# Output of a DFT surrogate for materials that may not exist

- Pmc21 ScAlN2(100) [wurtzite (11-20)] on F-43m GaAs(110): ML-r2SCAN+rVV10 with HSE06 band edges valence band discontinuity ΔEv (positive if higher in the film) -1.46 eV
- cubic Gd3Ga5O12(110)/cubic BaSnO3(110) heterojunction: ML-r2SCAN+rVV10 with HSE06 band edges (remark: 4f levels left out) valence band discontinuity ΔEv (positive if higher in the film) -0.03 eV
- cubic LiBr(110)/cubic CuBr(110) heterojunction: ML-r2SCAN+rVV10 with HSE06 band edges valence band discontinuity ΔEv (positive if higher in the film) -1.93 eV
- monoclinic PbTi3O7(001)/4H SiC(0001)A heterojunction: ML-r2SCAN+rVV10 with HSE06 band edges valence band discontinuity ΔEv (positive if higher in the film) -0.94 eV
- cubic BeS(100)/cubic RbF(100) heterojunction, lattice match 2: ML-r2SCAN+rVV10 with HSE06 band edges valence band discontinuity ΔEv (positive if higher in the film) 3.91 eV
- cubic CoCr2O4(111)/tetragonal AlGaAs2(001) [zincblende (100)] heterojunction: ML-r2SCAN+rVV10 with HSE06 band edges valence band discontinuity ΔEv (positive if higher in the film) -1.54 eV
- orthorhombic Mg2SiO4(100)/monoclinic Zn3Mo2O9(001) heterojunction: ML-r2SCAN+rVV10 with HSE06 band edges valence band discontinuity ΔEv (positive if higher in the film) -0.30 eV
- chalcopyrite ZnSnSb2(101)/cubic GaAs(111)A heterojunction, lattice match 2: ML-r2SCAN+rVV10 with HSE06 band edges valence band discontinuity ΔEv (positive if higher in the film) 0.55 eV
- F-43m AlSb(110) on P-4m2 Ga2AsP(100) [zincblende (110)]: ML-r2SCAN+rVV10 with HSE06 band edges valence band discontinuity ΔEv (positive if higher in the film) 0.11 eV
- trigonal Ge2As2Te5(0001)/tetragonal CuGaSe2(101) heterojunction: ML-r2SCAN+rVV10 with HSE06 band edges valence band discontinuity ΔEv (positive if higher in the film) 0.39 eV
- hexagonal MoSe2(0001)/hexagonal MoS2(0001) heterojunction: ML-r2SCAN+rVV10 with HSE06 band edges valence band discontinuity ΔEv (positive if higher in the film) 0.30 eV
- orthorhombic Sr2Si(100)/cubic GeTe(110) heterojunction: ML-r2SCAN+rVV10 with HSE06 band edges valence band discontinuity ΔEv (positive if higher in the film) -0.30 eV
- rhombohedral Sb2Te3(0001)/cubic BAs(111)B heterojunction: ML-r2SCAN+rVV10 with HSE06 band edges valence band discontinuity ΔEv (positive if higher in the film) -0.05 eV
- cubic Tm2O3(110)/orthorhombic Ca2Sn(100) heterojunction: ML-r2SCAN+rVV10 with HSE06 band edges (remark: 4f levels left out) valence band discontinuity ΔEv (positive if higher in the film) -4.81 eV
- monoclinic BaTi2O5(10-1)/cubic Si(110) heterojunction: ML-r2SCAN+rVV10 with HSE06 band edges valence band discontinuity ΔEv (positive if higher in the film) -2.79 eV
- cubic SiC2N4(100)/monoclinic HfZrO4(001) [ferroelectric hafnia (100)] heterojunction: ML-r2SCAN+rVV10 with HSE06 band edges valence band discontinuity ΔEv (positive if higher in the film) 1.04 eV
- tetragonal BaTiO3(110)/hexagonal Na3P(0001) heterojunction, lattice match 2: ML-r2SCAN+rVV10 with HSE06 band edges valence band discontinuity ΔEv (positive if higher in the film) -3.02 eV
- tetragonal GeO2(101)/rhombohedral NaNO3(10-14) heterojunction: ML-r2SCAN+rVV10 with HSE06 band edges valence band discontinuity ΔEv (positive if higher in the film) 0.77 eV
- cubic ZnAl2O4(100)/orthorhombic BaCl2(001) heterojunction: ML-r2SCAN+rVV10 with HSE06 band edges valence band discontinuity ΔEv (positive if higher in the film) -0.26 eV
- P-4m2 Ga2AsP(112) [zincblende (110)] on P-4m2 HgCdTe2(100) [zincblende (110)], fit 4: ML-r2SCAN+rVV10 with HSE06 band edges valence band discontinuity ΔEv (positive if higher in the film) 0.02 eV
- monoclinic Zn3Mo2O9(001)/monoclinic LaTaO4(100) heterojunction: ML-r2SCAN+rVV10 with HSE06 band edges valence band discontinuity ΔEv (positive if higher in the film) 0.38 eV
- rhombohedral CuInO2(01-12)/pyrochlore La2Zr2O7(110) heterojunction: ML-r2SCAN+rVV10 with HSE06 band edges valence band discontinuity ΔEv (positive if higher in the film) 1.88 eV
- cubic KCl(100)/rhombohedral Ba2BiSbO6(01-12) heterojunction, lattice match 3: ML-r2SCAN+rVV10 with HSE06 band edges valence band discontinuity ΔEv (positive if higher in the film) -2.56 eV
- tetragonal PbTiO3(210)/rosiaite-type PbSb2O6(10-12) heterojunction: ML-r2SCAN+rVV10 with HSE06 band edges valence band discontinuity ΔEv (positive if higher in the film) 0.69 eV